Machine-learning estimates for materials that may not exist.

At the ML-HSE06 hybrid DFT level, Bi2GaF5 [C2/c] shows an ion-clamped dielectric constant of 4.63. According to ML-r²SCAN+rVV10, P2/c MgWO4(010) on Pnma Ca2Si(100) (remark: this method failed a lab check) has a work of separation of 1.00 J/m². According to ML-HSE06+D3, trigonal Si(IrO3)2 [#147] has a predicted VBM–CBM gap of 0.29 eV. According to ML-r2SCAN meta-GGA, monoclinic YIn3O6 [#11] has a CBM effective mass of 0.28 m_e.